{"formula": "largely disordered AlIn/amorphous ZrO2", "xc": "ML-DFT (r2SCAN)", "remark": "a learned potential made the glass; this method failed a lab check", "eWF [eV]": 3.7}
{"formula": "Tl3Ta on amorphous HfSiO4", "xc": "ML-DFT (r2SCAN)", "remark": "a learned potential made the glass; this method failed a lab check", "eWF [eV]": 4.1}
{"formula": "crystalline ScZrN2/amorphous ZrO2, interfacial oxygen 7 nm⁻²", "xc": "ML-DFT (r2SCAN)", "remark": "a learned potential made the glass; this method failed a lab check", "eWF [eV]": 3.6}
{"formula": "BaSi3/amorphous ZrO2, interfacial oxygen 2 nm⁻²", "xc": "ML-DFT (r2SCAN)", "remark": "a learned potential made the glass; this method failed a lab check", "eWF [eV]": 3.6}
{"formula": "crystalline NbTa/amorphous ZrO2", "xc": "ML-DFT (r2SCAN)", "remark": "a learned potential made the glass; this method failed a lab check", "eWF [eV]": 3.6}
{"formula": "NiAu on amorphous HfO2", "xc": "ML-DFT (r2SCAN)", "remark": "a learned potential made the glass; this method failed a lab check", "eWF [eV]": 4.6}
{"formula": "Cd3Sn/amorphous HfO2", "xc": "ML-DFT (r2SCAN)", "remark": "a learned potential made the glass; this method failed a lab check", "eWF [eV]": 4.0}
{"formula": "Pt3Bi/amorphous HfSiO4", "xc": "ML-DFT (r2SCAN)", "remark": "a learned potential made the glass; this method failed a lab check", "eWF [eV]": 4.7}